Zn9CuAu2 in P4/mmm by ML-r²SCAN => unscreened intraband plasma energy 8.60 eV
tetragonal Sr2Pd3CoGa4 intermetallic in No. 115 by ML-r²SCAN => unscreened intraband plasma energy 3.55 eV
hexagonal Ge2 Zn6 Zr1 in No. 191 by ML-r²SCAN => unscreened intraband plasma energy 4.94 eV
orthorhombic Ba2Cu3Al5 intermetallic in No. 72 by ML-r²SCAN => unscreened intraband plasma energy 3.64 eV
orthorhombic Ca3Mn4Si4 (calcium manganese silicide) in No. 71 by ML-r²SCAN => unscreened intraband plasma energy 1.64 eV
tetragonal Cu1 La2 Ni4 Sb1 Sn4 Zr1 in No. 107 by ML-r²SCAN => unscreened intraband plasma energy 3.55 eV
Y2ScZrO in P4/mmm by ML-r²SCAN => unscreened intraband plasma energy 2.63 eV
monoclinic C1 Nb2 Si2 W2 in No. 12 by ML-r²SCAN => unscreened intraband plasma energy 3.64 eV